a-ZrO2-WO3-BaO (30 mol% WO3 and 27 mol% BaO, balance ZrO2) by ML-r2SCAN+rVV10 (remark: a learned potential made the glass) => mass per unit volume 5.68 g/cm3
a-GeO2-ZrO2-PbO (33 mol% ZrO2 and 18 mol% PbO, balance GeO2) by ML-r2SCAN+rVV10 (remark: a learned potential made the glass) => mass per unit volume 5.28 g/cm3
a-HfO2-P2O5-Y2O3 (27 mol% P2O5 and 14.9 mol% Y2O3, balance HfO2) by ML-r2SCAN+rVV10 (remark: a learned potential made the glass) => mass per unit volume 5.65 g/cm3
a-Al38Se23Te39 by ML-r2SCAN+rVV10 (remark: a learned potential made the glass) => mass per unit volume 4.41 g/cm3
a-Si0.55Zr0.28Ge0.17O2 by ML-r2SCAN+rVV10 (remark: a learned potential made the glass) => mass per unit volume 3.25 g/cm3
a-Zn0.85In0.07Hf0.05Sn0.03O1.115 by ML-r2SCAN+rVV10 (remark: a learned potential made the glass) => mass per unit volume 6.05 g/cm3
amorphous Ge51Ga27Te22 by ML-r2SCAN+rVV10 (remark: a learned potential made the glass) => mass per unit volume 5.38 g/cm3
amorphous Sn64Hf18S12W6 oxide by ML-r2SCAN+rVV10 (remark: a learned potential made the glass) => mass per unit volume 6.50 g/cm3
a-As39Se17Te44 by ML-r2SCAN+rVV10 (remark: a learned potential made the glass) => mass per unit volume 5.16 g/cm3
a-Ge29In6Se65 by ML-r2SCAN+rVV10 (remark: a learned potential made the glass) => mass per unit volume 4.37 g/cm3
a-Hf20Se64Te16 by ML-r2SCAN+rVV10 (remark: a learned potential made the glass) => mass per unit volume 6.25 g/cm3
a-Zn0.58In0.25Ga0.17O1.21 by ML-r2SCAN+rVV10 (remark: a learned potential made the glass) => mass per unit volume 5.89 g/cm3
amorphous Sn17In83 by ML-r2SCAN+rVV10 (remark: a learned potential made the glass) => mass per unit volume 6.48 g/cm3
a-As28Se46Y26 by ML-r2SCAN+rVV10 (remark: a learned potential made the glass) => mass per unit volume 5.00 g/cm3
a-Ta0.88Si0.06Zr0.06O2.44 by ML-r2SCAN+rVV10 (remark: a learned potential made the glass) => mass per unit volume 7.07 g/cm3
a-TeO2-Ga2O3-Ta2O5 (23.5 mol% Ga2O3 and 23.5 mol% Ta2O5, balance TeO2) by ML-r2SCAN+rVV10 (remark: a learned potential made the glass) => mass per unit volume 6.02 g/cm3
a-Ge8Sb19Se73 by ML-r2SCAN+rVV10 (remark: a learned potential made the glass) => mass per unit volume 4.73 g/cm3
amorphous Fe72Ni22B6 by ML-DFT-r2SCAN (remark: a learned potential made the glass) => mass per unit volume 7.82 g/cm3
a-In2O3-TeO2 (37 mol% In2O3, balance TeO2) by ML-r2SCAN+rVV10 (remark: a learned potential made the glass) => mass per unit volume 6.12 g/cm3
amorphous Al68Si32 oxide by ML-r2SCAN+rVV10 (remark: a learned potential made the glass) => mass per unit volume 2.85 g/cm3
a-BaO-B2O3-Al2O3 (31.3 mol% B2O3 and 4.8 mol% Al2O3, balance BaO) by ML-r2SCAN+rVV10 (remark: a learned potential made the glass) => mass per unit volume 4.32 g/cm3
amorphous ZrO2/Sc2O3-doped HfO2 (19.6 mol% ZrO2 and 3.1 mol% Sc2O3) by ML-r2SCAN+rVV10 (remark: a learned potential made the glass) => mass per unit volume 8.47 g/cm3
a-Zn0.91Ge0.09O1.09 by ML-r2SCAN+rVV10 (remark: a learned potential made the glass) => mass per unit volume 5.40 g/cm3
amorphous In81Sn19 oxide by ML-r2SCAN+rVV10 (remark: a learned potential made the glass) => mass per unit volume 6.84 g/cm3